Machine-learning estimates for materials that may not exist

We ran ML-r2SCAN shifted to the HSE06 gap on FrMgH3 (R-3m) and found that its birefringence (λ = 589 nm) is 0.0097. We ran ML-r2SCAN+rVV10 shifted to the HSE06 gap on C10H12BrBO2 (P21, no. 4) and found that its birefringence (λ = 589 nm) is 0.248. When TlScS2 (R-3m) is calculated with ML-r2SCAN+rVV10 shifted to the HSE06 gap, the birefringence (λ = 589 nm) is 0.144. We ran ML-r2SCAN+U shifted to the HSE06 gap on AgCe(CO3)2 (Pnna, no. 52) and found that its birefringence (λ = 589 nm) is 0.110. We ran ML-r2SCAN shifted to the HSE06 gap on Na3PuO4 (P2/c, no. 13) and found that its birefringence (λ = 589 nm) is 0.228. We ran ML-r2SCAN shifted to the HSE06 gap on LaMoO4I (Pc, no. 7) and found that its birefringence (λ = 589 nm) is 0.174. We ran ML-r2SCAN+rVV10 shifted to the HSE06 gap on C5H4BrClO (Pna21, no. 33) and found that its birefringence (λ = 589 nm) is 0.244. We ran ML-r2SCAN+rVV10 shifted to the HSE06 gap on BaLaAgS3 (Cmcm, no. 63) and found that its birefringence (λ = 589 nm) is 0.074. When Cd2GeTe4 (I-42m, no. 121) is calculated with ML-r2SCAN+rVV10 shifted to the HSE06 gap, the birefringence (λ = 589 nm) is 0.150. We ran ML-r2SCAN+rVV10 shifted to the HSE06 gap on K3IBr2 (P-3m1, no. 164) and found that its birefringence (λ = 589 nm) is 0.0027. We ran ML-r2SCAN shifted to the HSE06 gap on Tl3K(ReO3)2 (P-3m1, no. 164) and found that its birefringence (λ = 589 nm) is 0.095. We ran ML-r2SCAN+rVV10 shifted to the HSE06 gap on C10F18N8S2 (C2/c) and found that its birefringence (λ = 589 nm) is 0.31. When YAlTeBr4 (I-4) is calculated with ML-r2SCAN shifted to the HSE06 gap with spin–orbit coupling, the birefringence (λ = 589 nm) is 0.042. When C6H4Ag2N4 (P21/c, no. 14) is calculated with ML-r2SCAN+rVV10 shifted to the HSE06 gap, the birefringence (λ = 589 nm) is 0.38. When Fe(F2VO2)3 (R-3) is calculated with ML-r2SCAN+rVV10 shifted to the HSE06 gap, the birefringence (λ = 589 nm) is 0.113. When KTlSe2 (I-42d, no. 122) is calculated with ML-r2SCAN shifted to the HSE06 gap, the birefringence (λ = 589 nm) is 0.35. When Hf2Ni2CuBi (I-42d, no. 122) is calculated with ML-r2SCAN shifted to the HSE06 gap with spin–orbit coupling, the birefringence (λ = 589 nm) is 0.225. We ran ML-r2SCAN shifted to the HSE06 gap on Hg3MnSe4 (P-1, no. 2) and found that its birefringence (λ = 589 nm) is 0.28. When Cs2Hg3Sn2S8 (P-1, no. 2) is calculated with ML-r2SCAN+rVV10 shifted to the HSE06 gap, the birefringence (λ = 589 nm) is 0.158. When Fr2SnAsH (P21/m, no. 11) is calculated with ML-r2SCAN+rVV10 shifted to the HSE06 gap, the birefringence (λ = 589 nm) is 1.00. We ran ML-r2SCAN+rVV10 shifted to the HSE06 gap on Cs3RbAu2Sb2 (Pm, no. 6) and found that its birefringence (λ = 589 nm) is 1.37. We ran ML-r2SCAN shifted to the HSE06 gap on CsAlMo2O8 (P-3m1, no. 164) and found that its birefringence (λ = 589 nm) is 0.027. We ran ML-r2SCAN+U on Fe2OsO5 (Cmcm) and found that its birefringence (λ = 589 nm) is 0.44. We ran ML-r2SCAN shifted to the HSE06 gap with spin–orbit coupling on Cs2PbGeSe2O2 (C2) and found that its birefringence (λ = 589 nm) is 0.27. When C8H12Br2Se (C2/c) is calculated with ML-r2SCAN+rVV10 shifted to the HSE06 gap, the birefringence (λ = 589 nm) is 0.34. We ran ML-r2SCAN+rVV10 shifted to the HSE06 gap on C16H24Te6 (P21, no. 4) and found that its birefringence (λ = 589 nm) is 0.85. We ran ML-r2SCAN+rVV10 shifted to the HSE06 gap on KCrS4 (C2/c, no. 15) and found that its birefringence (λ = 589 nm) is 0.82. We ran ML-r2SCAN+U+rVV10 shifted to the HSE06 gap on CoTeCl7 (P1, no. 1) and found that its birefringence (λ = 589 nm) is 0.26. When olivine-type Mg2SnSe4 is calculated with ML-r2SCAN shifted to the HSE06 gap, the birefringence (λ = 589 nm) is 0.217. When Sm(HHfO2)3 (R3m) is calculated with ML-r2SCAN shifted to the HSE06 gap, the birefringence (λ = 589 nm) is 0.034. When SnEr2Se4 (I-4, no. 82) is calculated with ML-r2SCAN+rVV10 shifted to the HSE06 gap, the birefringence (λ = 589 nm) is 0.32. When BeSb2Te4 (I-4, no. 82) is calculated with ML-r2SCAN+rVV10 shifted to the HSE06 gap, the birefringence (λ = 589 nm) is 0.93.